Y₆Mn₂In (Immm) was studied in ML-r²SCAN, where its reflectance (550 nm) equals 51.7 %.
RhVS₂ (P6₃/mmc) was studied in ML-r²SCAN, where its reflectance (550 nm) equals 49.8 %.
Within ML-r²SCAN, HfPt₅Y₄ (P4/mmm) is found to have a reflectance (550 nm) of 52.5 %.
Mg2Pt5Ge (Pbam) was studied in ML-r²SCAN, where its reflectance (550 nm) equals 67.1 %.
In₃Pd₂Mg₉ (Immm) was studied in ML-r²SCAN, where its reflectance (550 nm) equals 72.8 %.
CrSc₆Rh (I4/mmm) was studied in ML-r²SCAN, where its reflectance (550 nm) equals 45.3 %.
Ir₂VGe (Fm3̄m) was studied in ML-r²SCAN, where its reflectance (550 nm) equals 52.2 %.
Within ML-r²SCAN, FeSrCr₄S₈ (F4̄3m) is found to have a reflectance (550 nm) of 28.0 %.
Pt₄Bi₃CaO₁₂ (Im3̄m) was studied in ML-r2SCAN+U, where its reflectance (550 nm) equals 25.2 %.
Within ML-r²SCAN, Mg₂Sc₇Fe₂Ag₈ (R3̄m) is found to have a reflectance (550 nm) of 52.5 %.
Within ML-r²SCAN, GaTi₄Mo₅ (P4/mmm) is found to have a reflectance (550 nm) of 54.0 %.
MoFe₂Be (Fm3̄m) was studied in ML-r²SCAN, where its reflectance (550 nm) equals 56.5 %.
YAgGa₂ (Cmcm) was studied in ML-r²SCAN, where its reflectance (550 nm) equals 54.2 %.
Within ML-r²SCAN, CaNbPd₆ (P4/mmm) is found to have a reflectance (550 nm) of 60.4 %.
Within ML-r²SCAN, Sr₄HoSn₃Pd₂O₁₅ (Im3̄m) is found to have a reflectance (550 nm) of 16.7 %.
Within ML-r²SCAN, SrIn₅Ga₂ (Immm) is found to have a reflectance (550 nm) of 73.6 %.
Ba₂Pt₄SnGa₃ (P4̄m2) was studied in ML-r2SCAN+rVV10, where its reflectance (550 nm) equals 61.9 %.
Within ML-r²SCAN, ScCu₄As₃ (P4/mmm) is found to have a reflectance (550 nm) of 48.9 %.
Sr₂Sn₃SbPd₂Au₂ (P6₃mc) was studied in ML-r²SCAN, where its reflectance (550 nm) equals 51.1 %.
NiRh3Te8 (P-43m) was studied in ML-r2SCAN+rVV10, where its reflectance (550 nm) equals 53.2 %.
Ba₇MgSn₂Ge₄Pd₉ (P6̄m2) was studied in ML-r²SCAN, where its reflectance (550 nm) equals 45.6 %.
Within ML-r²SCAN, Ca₆Au₂In (I4̄2m) is found to have a reflectance (550 nm) of 68.5 %.
Within ML-r²SCAN, TaMnTi (I4mm) is found to have a reflectance (550 nm) of 58.2 %.
Within ML-r²SCAN, Nb₂Rh₅ (P4/mbm) is found to have a reflectance (550 nm) of 62.4 %.